# Neural-network predictions (not calculations)

an ML model of a dielectric-dependent hybrid + spin-orbit coupling run on LaGaO3/KxNa1−xNbO3 (x = 0.5) heterostructure on GdScO3(001) (remark: this method failed a lab check) finished: valence band lineup (LaGaO3 measured from K0.5Na0.5NbO3) = -0.12 eV
ML-r²SCAN+rVV10 run on amorphous Zr0.74Ba0.13La0.08Si0.05O1.83 (remark: a learned potential made the glass) finished: density (d) = 5.35 g/cc
ML-HSE06 run on Sr3GeS4 (space group Pbca) finished: optical permittivity ε_opt = 5.17
ML-r²SCAN+rVV10 run on Rb3AcCr2S6 (space group Pc) finished: effective mass of holes = 6.8 m_0
an ML model of a dielectric-dependent hybrid + spin-orbit coupling run on CaxPb1−xZrO3 (x = 0.5)/Sr0.5Ca0.5Zr0.75Ti0.25O3 heterostructure on LSAT(001) (remark: this method failed a lab check) finished: valence band lineup (Ca0.5Pb0.5ZrO3 measured from Sr0.5Ca0.5Zr0.75Ti0.25O3) = 1.55 eV
ML-r2SCAN run on La3Y3Th6Mg4Ni8 (space group R-3m) finished: plasma energy ħω_p = 2.34 eV
ML-r²SCAN with hybrid band edges run on amorphous LaO0.91P0.39/4H-SiC (remark: a learned potential made the glass; this method failed a lab check) finished: electron tunneling barrier = -0.15 eV
ML-HSE06 run on BiAlSe3 (space group Cmc21) finished: predicted VBM–CBM gap = 2.11 eV
ML-r²SCAN+rVV10 run on amorphous Ta0.67Ge0.25Ti0.08O2.335 (remark: a learned potential made the glass) finished: E = 84 GPa
ML-r2SCAN run on ScNi2Si2 (space group C2/c) finished: resistivity ρ at 300 K = 28.0 micro-ohm cm
ML-r2SCAN run on LiAl5O2N4 (space group Pmc21), (130) facet finished: surface energy per unit area = 2.11 J/m²
ML-r2SCAN run on Sc5SnSe5 (space group C2/m), (001) facet finished: work function φ = 4.30 eV
ML-RPBE run on Mg2ZnGa3 (space group Cm), (20-1) facet finished: DFT (RPBE) adsorption energy for C* = 3.26 eV
ML-r2SCAN run on CaMg2MoO6 (space group Ama2) finished: high-frequency dielectric constant ε∞ (r2SCAN) = 3.66
ML-r²SCAN on a learned potential's paths run on VFe3B4As (space group P-4m2), migration of the As vacancy, path: the easiest finished: activation barrier for hopping = 1.90 eV
ML-HSE06 run on amorphous Si0.73Al0.27OxNy (N/(N+O) = 0.17) (remark: a learned potential made the glass) finished: predicted electronic band gap taking tail states into account = 5.01 eV